| compound | space group | method | result |
|---|---|---|---|
| Ba7Zn21SiBi21W9 | C2, no. 5 | ML-r2SCAN | least unscreened plasma energy over polarisations 0.82 eV |
| Y2CoNb6 | P-3m1, no. 164 | ML-r2SCAN | spin polarisation at Fermi level -1 % |